crystal	symmetry	functional	remark	minimum lattice thermal conductivity [W/(m K)]
PbCrO5As	P2221	ML-r²SCAN+U	-	1.01
Ti2TaRu3	P4/mmm	ML-DFT (r2SCAN)	probably metallic, and in good metals electrons carry most of the heat	1.14
Ca2Au2Mg2Sr	R-3m	ML-DFT (r2SCAN)	probably metallic, and in good metals electrons carry most of the heat	0.381
Rh3NdSi2	P6/mmm	ML-DFT (r2SCAN)	probably metallic, and in good metals electrons carry most of the heat	1.14
Mg4Ta2O9	P-1	ML-DFT (r2SCAN)	-	1.56
BiHg6Cs3	R3m	ML-r²SCAN+rVV10	-	0.200
Ti6NS	R32	ML-DFT (r2SCAN)	probably metallic, and in good metals electrons carry most of the heat	1.39
Sc3Pd4Ge2Ga2	Immm	ML-DFT (r2SCAN)	probably metallic, and in good metals electrons carry most of the heat	0.87
ordered In0.2Al0.8N	Cmc21	ML-DFT (r2SCAN)	-	2.10
NiNb4C2Se4	P2/m	ML-DFT (r2SCAN)	probably metallic, and in good metals electrons carry most of the heat	0.98
Ti2Eu8Br	C2/m	ML-DFT (r2SCAN)	probably metallic, and in good metals electrons carry most of the heat	0.271
Rh3CoFe	Cmcm	ML-DFT (r2SCAN)	probably metallic, and in good metals electrons carry most of the heat	1.19
Ni2MgSrGe2	P-3m1	ML-DFT (r2SCAN)	probably metallic, and in good metals electrons carry most of the heat	0.87
TiZr3Th3TeO16	P2/c	ML-DFT (r2SCAN)	-	1.17
AgNiZr4	I422	ML-DFT (r2SCAN)	probably metallic, and in good metals electrons carry most of the heat	0.563
CaSbAsO6	P-31c	ML-DFT (r2SCAN)	-	1.42
InFe2Hf2	Cmmm	ML-DFT (r2SCAN)	probably metallic, and in good metals electrons carry most of the heat	0.694
TiMn12Ru2W7	I-42m	ML-DFT (r2SCAN)	probably metallic, and in good metals electrons carry most of the heat	1.04
Pd4Ba5Si6	Immm	ML-DFT (r2SCAN)	probably metallic, and in good metals electrons carry most of the heat	0.515
AuPdRh4	P4/mmm	ML-DFT (r2SCAN)	probably metallic, and in good metals electrons carry most of the heat	0.95
RhPtSn4	P4/mmm	ML-DFT (r2SCAN)	probably metallic, and in good metals electrons carry most of the heat	0.557
CuPr3Ge3	C2/m	ML-DFT (r2SCAN)	probably metallic, and in good metals electrons carry most of the heat	0.648
NaLiCa2P2O8	P-1	ML-DFT (r2SCAN)	-	1.51
SnGeTe3	Amm2	ML-r²SCAN+rVV10	probably metallic, and in good metals electrons carry most of the heat	0.297
Mg6Sb2AsN	P21/c	ML-r²SCAN+rVV10	-	0.89
SnNi6P	P4/mmm	ML-DFT (r2SCAN)	probably metallic, and in good metals electrons carry most of the heat	1.31
Er2Rh3Sn	R-3m	ML-DFT (r2SCAN)	probably metallic, and in good metals electrons carry most of the heat	0.700
Rh15Sn10Ni9Ga6	Cmcm	ML-DFT (r2SCAN)	probably metallic, and in good metals electrons carry most of the heat	0.93
CuAlLaGe2	C2/m	ML-DFT (r2SCAN)	probably metallic, and in good metals electrons carry most of the heat	0.738
Al3Zr4C6	P63/mmc	ML-DFT (r2SCAN)	probably metallic, and in good metals electrons carry most of the heat	2.13
Mo6InS8	P1	ML-DFT (r2SCAN)	probably metallic, and in good metals electrons carry most of the heat	0.643
KAsOF3	C2	ML-r²SCAN+U	-	0.580